Estimated by a model fitted to DFT

monoclinic zirconium oxide, complex formed by a Se-for-O substitution and a Lu-for-Zr substitution by estimated HSE06 (remark: shallow levels aren't counted) => E(+5/+3) - E_VBM 0.44 eV
alpha-aluminium oxide (R-3c), complex formed by a Sn-for-Al substitution and a Be-for-Al substitution by ML-predicted HSE06 => pairing energy (> 0 is attractive) for Fermi level in the middle of the gap 0.77 eV
zinc-blende ZnS, complex formed by interstitial Li and interstitial Cl by ML-estimated HSE06 => pairing energy (> 0 is attractive) for (Cl_{i}-Li_{i})^{×} formed from Cl_{i}′ + Li_{i}^{•} 0.81 eV
wurtzite aluminium nitride (P6_3mc), I diffusing interstitially, charge state -1 by surrogate r²SCAN => migration barrier 1.3 eV
rutile germanium oxide (P4_2/mnm), Ga diffusing interstitially, charge state +1 by surrogate HSE06 => migration barrier 0.48 eV
hexagonal lanthanum(III) oxide (P-3m1), Pd diffusing interstitially, charge state +2 by surrogate HSE06 => migration barrier 1.49 eV
molybdenite (molybdenum(IV) sulfide) (P6_3/mmc), complex formed by interstitial Cu and a Nb-for-Mo substitution by ML-HSE06 => pairing energy (> 0 is attractive) for (Nb_{Mo}-Cu_{i})^{×} formed from Nb_{Mo}′ + Cu_{i}^{•} 0.51 eV
4H-carborundum (P6_3mc), diffusion of C-site Zr via C vacancies, charge state -1 by ML-r²SCAN => migration barrier 4.58 eV
InGaZnO4 (indium gallium zinc oxide) (P2/m), complex formed by a Sr-for-In substitution and a S-for-O substitution, modeled as an ordered alloy by estimated HSE06 => pairing energy (> 0 is attractive) for (S_{O}-Sr_{In})^{•} formed from S_{O}^{••} + Sr_{In}′ 0.98 eV
diamond cubic Si (Fd-3m), Pd on Si's site next to interstitial Na by estimated HSE06 => pairing energy (> 0 is attractive) for (Pd_{Si}-Na_{i})^{×} formed from Pd_{Si}′ + Na_{i}^{•} 0.57 eV
zircon-type hafnium(IV) silicate, complex formed by an Y-for-Hf substitution and a Fe-for-Si substitution by ML-estimated HSE06 => pairing energy (> 0 is attractive) for Fermi level at the valence band maximum 0.52 eV
ferroelectric orthorhombic hafnium dioxide, complex formed by a Nb-for-Hf substitution and an Al-for-Hf substitution by ML-estimated HSE06 => pairing energy (> 0 is attractive) for (Al_{Hf}-Nb_{Hf})′′′′′ formed from Al_{Hf}′ + Nb_{Hf}′′′′ -0.26 eV
zinc-blende gallium monophosphide (F-43m), complex formed by interstitial Mn and a Si-for-Ga substitution by surrogate HSE06 (remark: shallow levels aren't counted) => E(+1/0) - E_VBM 1.8 eV
HfZrO4 (hafnium zirconate) (Pc), complex formed by a Re-for-Hf substitution and a Li-for-Hf substitution, modeled as an ordered alloy by ML-estimated HSE06 => pairing energy (> 0 is attractive) for (Li_{Hf}-Re_{Hf})′′′′ formed from Li_{Hf}′′′ + Re_{Hf}′ -0.26 eV
zinc-blende cadmium(II) telluride (F-43m), N diffusing interstitially, charge state +1 by estimated HSE06 => migration barrier 0.93 eV
alpha-gallium mononitride, complex formed by interstitial Co and interstitial C by ML-predicted HSE06 (remark: shallow levels aren't counted) => E(+3/+2) - E_VBM 0.79 eV
zircon-type ZrSiO4 (I4_1/amd), Sb diffusing interstitially, charge state 0 by estimated HSE06 => migration barrier 0.47 eV
h-boron nitride, complex formed by a S-for-N substitution and a La-for-B substitution by ML-predicted HSE06 (remark: shallow levels aren't counted) => E(+1/0) - E_VBM 3.8 eV
BAs (F-43m), Hf migration by the interstitial mechanism, zinc-blende, charge +4 by estimated HSE06 => migration barrier 2.62 eV
bixbyite indium sesquioxide (Ia-3), complex formed by interstitial N and a Be-for-In substitution by surrogate HSE06 (remark: shallow levels aren't counted) => E_CBM - E(+2/+1) 1.44 eV
rhombohedral lanthanum aluminum oxide (R-3c), Fe diffusing interstitially, charge state +3 by ML-predicted HSE06 => migration barrier 2 eV
BeO (P63mc), P migration by the vacancy mechanism, wurtzite, on O's site, paired with a vacancy of O, charge +1 by estimated r²SCAN => migration barrier 2.99 eV
α-tin(II) oxide (P4/nmm), complex formed by interstitial Na and an Y-for-Sn substitution by ML-estimated HSE06 => pairing energy (> 0 is attractive) for (Y_{Sn}-Na_{i})^{•} formed from Y_{Sn}^{•} + Na_{i}^{•} + e⁻ -0.27 eV
monoclinic gallia, complex formed by a P-for-O substitution and a Ni-for-Ga substitution by ML-predicted HSE06 => pairing energy (> 0 is attractive) for (Ni_{Ga}-P_{O})^{••••••} formed from Ni_{Ga}^{•} + P_{O}^{•••••} 1.9 eV
cuprite dicopper oxide, complex formed by a Na-for-Cu substitution and a C-for-O substitution by surrogate HSE06 => pairing energy (> 0 is attractive) for (C_{O}-Na_{Cu})′′ formed from C_{O}′′ + Na_{Cu}^{×} -0.4 eV
rutile titanium(IV) oxide (P4_2/mnm), Fe diffusing interstitially, charge state +1 by ML-r²SCAN => migration barrier 0.74 eV
zinc-blende aluminium arsenide, complex formed by interstitial K and a S-for-As substitution by surrogate HSE06 => pairing energy (> 0 is attractive) for (S_{As}-K_{i})^{••} formed from S_{As}^{•} + K_{i}^{•} -0.39 eV
zinc-blende gallium monoarsenide (F-43m), C diffusing interstitially, charge state +2 by ML-predicted HSE06 => migration barrier 1.08 eV
α-quartz silicon(IV) oxide (P3_221), vanadium diffusing interstitially, charge state +3 by ML-estimated HSE06 => migration barrier 0.54 eV
cassiterite (tin(IV) oxide), complex formed by a Si-for-Sn substitution and an Al-for-Sn substitution by surrogate HSE06 (remark: shallow levels aren't counted) => E_CBM - E(0/-1) 1.64 eV
rhombohedral yttrium oxide fluoride (R-3m), S diffusing interstitially, charge state +2 by ML-predicted HSE06 => migration barrier 1.49 eV
β-trisilicon tetranitride, complex formed by a Si vacancy defect and a Sr-for-Si substitution by ML-estimated HSE06 => pairing energy (> 0 is attractive) for (Sr_{Si}-Vac_{Si})′′′′′′ formed from Sr_{Si}′′ + Vac_{Si}′′′′ -1.65 eV